All values below are estimates from a machine-learned model of what the named method would give, not calculations or measurements. Some random noise has been added.

Going by surrogate HSE06, the pair binding strength (energy by which the neutral pair lies below its separate neutral constituents) for one H atom in place of a host N atom in the first coordination shell of a single Sc interstitial in β-Si3N4 should be 1.7 eV.
Property: pairwise binding energy; system: the nearest-neighbour pair of the V_O defect and Nb on the Be sublattice in wurtzite BeO (remark: all defects neutral); surrogate HSE06 value: 0.8 eV.
Turning to the first-neighbour pair formed by one Hf atom in an interstitial position and Zr occupying one La site in LaAlO3, the surrogate HSE06 binding energy (energy released when two neutral defects form a neutral pair) amounts to 3.7 eV.
According to surrogate HSE06, the defect-defect binding energy for one F atom in place of a host As atom directly beside Sc on the Ga sublattice in InGaAs2 (P-4m2) (remark: all defects neutral) equals about 1.3 eV.
Method: surrogate HSE06; property: association energy (energy released on pairing, with all species neutral); structure: the 1NN complex of As substituting for O with an empty Ti lattice site in TiO2 (I41/amd); value: 6.59 eV.
We consider the first-neighbour pair formed by substitutional Ru and an interstitial Mo atom in diamond, for which the surrogate HSE06 defect binding energy (pair and separate parts all uncharged, positive means bound) is about 3.69 eV.
Next is the first-neighbour pair formed by the Ge-on-Ga substitution and a single Ru interstitial in zinc-blende GaSb, where surrogate HSE06 puts the binding energy (neutral pair relative to its separate neutral parts, positive if bound) at 0.62 eV.
For reference, the surrogate HSE06 pairing energy (isolated neutral defects minus neutral pair, positive if bound) for Se at a site normally held by Sb in the first coordination shell of O on the Sb sublattice in GaSb (F-43m) is 0.5 eV.
The value we adopt for the surrogate HSE06 binding energy (drop in energy from two distant neutral defects to one neutral pair) of the defect formed when the Zr vacancy captures an interstitial Pt atom in Hf0.5Zr0.5O2 in hafnia's polar orthorhombic form, with Hf and Zr in alternate (001) planes is about 10.35 eV.
Note that the surrogate HSE06 pairwise binding energy for Pt at a site normally held by B paired with Fe occupying one B site at nearest-neighbour distance in zinc-blende BAs (remark: all defects neutral) is 0.9 eV.
The value we adopt for the surrogate HSE06 defect-pair binding energy of SiO2 with Cd occupying one Si site sitting right next to the Cu-on-Si substitution (remark: all defects neutral) is 1.43 eV.
The table lists the surrogate HSE06 binding energy (cost of moving the two defects far apart, all species neutral) for In2O3 (Ia-3) containing Ag occupying one In site and Co occupying one In site as nearest neighbours as 0.2 eV.
With exchange and correlation described by surrogate HSE06, the binding energy (separated minus paired, all defects neutral) for As on the N sublattice as a nearest neighbour of Te substituting for O in Si2N2O is 0.0 eV.
The surrogate HSE06 prediction for the binding energy (separated minus paired, all defects neutral) of Au at an interstitial site directly beside C at an interstitial site in Al2O3 (R-3c) is 1.9 eV.
In surrogate HSE06, the pair binding energy associated with the Fe_Si substitutional defect paired with an extra Mn atom between lattice sites at nearest-neighbour distance in zircon, ZrSiO4 (remark: all defects neutral) is about 4.8 eV.
